Machine-learning estimates, not calculations

crystal & theory & work of separation per unit area [J m-2] \\
\hline
TmMg (100) (Pm$\bar{3}$m) on top of ZrB$_{12}$ (100) (Fm$\bar{3}$m) & surrogate r2SCAN+rVV10 & 4.17 \\